README: all listed values are machine-learned estimates of what the stated method would give and should not be cited as calculations or measurements. Some random noise has been added.

Evaluating the neutral binding energy (referenced to the two isolated neutral defects, positive if pairing is favoured) for the nearest-neighbour configuration of As on the O sublattice and one Na atom in an interstitial position in bixbyite Sc2O3 with ML-predicted HSE06 gives about 2.42 eV.
ML-predicted HSE06 predicts the binding energy (cost of moving the two defects far apart, all species neutral) for the nearest-neighbour configuration of one Ga atom in place of a host Ge atom and an extra B atom between lattice sites in rutile GeO2 to be 4.0 eV.
Based on ML-predicted HSE06, the pair binding energy (energy of the isolated neutral defects minus that of the neutral pair) for N on the O sublattice in the first coordination shell of Na at an interstitial site in hafnon, HfSiO4 is estimated at about 4.8 eV.
What does ML-predicted HSE06 give for the neutral-state binding energy of Ru substituting for Ga paired with the Co interstitial at nearest-neighbour distance in zinc-blende GaAs? about 1.02 eV.
